| compound | theory | remark | result |
|---|---|---|---|
| orthorhombic perovskite YScO3(100)/rhombohedral CuRhO2(10-14) heterojunction, fit 2 | ML-r2SCAN+rVV10 with HSE06 band edges | - | valence offset (film less substrate) -1.63 eV |
| junction between β-(Al0.375Ga0.625)2O3 and β-Al0.5In0.25Ga1.25O3, pseudomorphic on β-Al1.5In0.25Ga0.25O3(010) | an ML model of a dielectric-dependent hybrid+SOC | this method failed a lab check | hole barrier from the first layer into the second -0.11 eV |